Approximate values: calculated results with some random noise added.

The partition energy ΔE_part (Si0.5Ge0.5 − Ge) for Br as an interstitial at the interface of Si0.5Ge0.5 on Ge(001) (1.55×10¹⁴ per cm²) (remark: the alloy is an ordered stand-in), according to approximate hybrid DFT (HSE06), is about -0.1 eV.
Approximate DFT (r2SCAN) puts the grain-boundary segregation free energy ΔG_seg for Mo alloyed with Pd (T = 900 K) at -1.16 eV.
The approximate DFT (r2SCAN) energy for Ge-site substitution in the second Si0.5Ge0.5 atomic layer with respect to the main interfacial site for Mg_Ge or Mg_Si at the Si0.5Ge0.5/Si(111) interface (1.95×10¹⁴ cm⁻²) (remark: the alloy is an ordered stand-in) is about 0.0 eV.
The predicted ΔE_seg (GaN bulk → interface) for an interstitial copper atom at the interface of AlN grown on (0001)-oriented GaN (2.85×10¹⁴ cm⁻²), using approximate hybrid DFT (HSE06), is 0.22 eV.
With approximate hybrid DFT (HSE06), the ΔE_seg (In0.5Ga0.5P bulk → interface) for Al incorporated on Ga or In sites at the In0.5Ga0.5P/GaAs(001) heterojunction interface (1.56×10¹⁴ cm⁻²) is 0.08 eV.
The approximate r²SCAN+rVV10 with HSE06 band edges number for the φ_Bn of Pbcn divanadium carbide (110)/P2_1/m zirconium trisulfide (001) (remark: this method failed a lab check: a barrier's change between two metals on one substrate) is about 0.02 eV.
Q: What is the approximate HSE06 + SOC valence-band offset (AlAs0.375Sb0.625 minus InAs) for an AlAsSb (Sb content 62.5%)/indium arsenide heterostructure, pseudomorphic on GaSb(001)? A: about -0.03 eV.
Going by approximate hybrid DFT (HSE06), the binding energy of the complex (isolated defects minus complex) for neutral defects for the Y–Hf complex (YLa–HfLa) in A-La2O3 (remark: a level of Hf_La(0) may be missing) should be about 0.5 eV.
For C_Ge or C_Si at the Si0.75Ge0.25/Si(110) interface (1.19×10¹⁴ cm⁻²) (remark: the alloy is an ordered stand-in), we find the approximate hybrid DFT (HSE06) ΔE_seg (Si0.75Ge0.25 bulk → interface) to be about -0.01 eV.
Approximate DFT (r2SCAN) predicts the conduction-band offset (Si0.5Ge0.5 minus Si) for the interface between the Si0.5Ge0.5 film and the Si(111) substrate (remark: the alloy is an ordered stand-in) to be 0.15 eV.
Approximate hybrid DFT (HSE06) predicts the binding energy of the complex (isolated defects minus complex) for neutral defects for the Si–F complex (SiHf–FO) in hafnon (HfSiO4) to be 2.55 eV.
The value we adopt for the approximate hybrid DFT (HSE06) E_m in the (0 0 1) plane of interstitial Zn (Zn_{i}) diffusion in hexagonal BN (q=0) is 0.33 eV.
